Estimated by a model fitted to DFT

Within ML-r2SCAN+rVV10, monoclinic Hf2Te(001)/cubic LaS(100) is found to have an ideal work of separation (W_sep) of 1 J m-2.
Within ML-r2SCAN+rVV10, tetragonal AgInSe2(110)/rhombohedral IrF3(10-14) is found to have an ideal work of separation (W_sep) of 1.9 J m-2.
I4/mmm In(001) on R-3m NaInSe2(11-20) was studied in ML-r2SCAN+rVV10 (remark: this method failed a lab check: work of separation), where its ideal work of separation (W_sep) equals 0.7 J m-2.
Within ML-r2SCAN+rVV10, P4/mmm MnPt(110) on Cmcm LaRh(001) is found to have an ideal work of separation (W_sep) of 2.8 J m-2.
cubic LaCd(110)/hexagonal Ta2GaC(0001) was studied in ML-r2SCAN+rVV10, where its ideal work of separation (W_sep) equals 3 J m-2.
tetragonal Pt2Si(100)/face-centered cubic Al(111) was studied in ML-r2SCAN+rVV10, where its ideal work of separation (W_sep) equals 3 J m-2.
R-3m As(0001) on P63/mmc PtSb(10-10) was studied in ML-r2SCAN+rVV10, where its ideal work of separation (W_sep) equals 0.4 J m-2.
cubic Ca(111)/cubic LaZn(110) was studied in ML-r2SCAN+rVV10, where its ideal work of separation (W_sep) equals 1.3 J m-2.
t-ZrO2(100)/trigonal BaMg2P2(0001) was studied in ML-r2SCAN+rVV10, where its ideal work of separation (W_sep) equals 1.8 J m-2.
tetragonal Zr5Te4(110)/tetragonal CuMnAs(001) was studied in ML-r2SCAN+rVV10, where its ideal work of separation (W_sep) equals 1.6 J m-2.
Fm-3m Cu(110) on Fm-3m NaBr(100) was studied in ML-r2SCAN+rVV10 (remark: this method failed a lab check: work of separation), where its ideal work of separation (W_sep) equals 0.5 J m-2.
Within ML-r2SCAN+rVV10, hexagonal Si3N4(10-10)/tetragonal BiOCl(001) is found to have an ideal work of separation (W_sep) of 0.5 J m-2.